{"formula": "Nb3S2", "sg": "I4/mmm", "xc": "ML-r2SCAN+rVV10", "bulk modulus [GPa]": 89}
{"formula": "Cs2Zn5As4", "sg": "Cmcm", "xc": "ML-r²SCAN", "bulk modulus [GPa]": 47.7}
{"formula": "SrTi3Mn4O15", "sg": "I-4", "xc": "ML-r2SCAN+U+rVV10", "bulk modulus [GPa]": 165}
{"formula": "Al3Rh2Zn4", "sg": "C2/m", "xc": "ML-r²SCAN", "bulk modulus [GPa]": 133}
{"formula": "PdRu7", "sg": "Fm-3m", "xc": "ML-r²SCAN", "bulk modulus [GPa]": 312}
{"formula": "Th4RhIn", "sg": "F-43m", "xc": "ML-LDA", "bulk modulus [GPa]": 91}
{"formula": "Ba3U3Ni2Pd2O18", "sg": "Pmmn", "xc": "ML-r2SCAN+U", "bulk modulus [GPa]": 114}
{"formula": "MgIn2O4", "sg": "Pmma", "xc": "ML-r²SCAN", "bulk modulus [GPa]": 157}
{"formula": "ordered Cs0.5Na0.5Ca3SiAs", "sg": "P2/m", "xc": "ML-PBEsol", "bulk modulus [GPa]": 22.9}
{"formula": "VMnPd14", "sg": "P4/mmm", "xc": "ML-r²SCAN", "bulk modulus [GPa]": 179}
{"formula": "CoNb2O3", "sg": "P4/mmm", "xc": "ML-r²SCAN", "bulk modulus [GPa]": 236}
{"formula": "CsV2OF7", "sg": "P4/mmm", "xc": "ML-r2SCAN+U", "bulk modulus [GPa]": 32.5}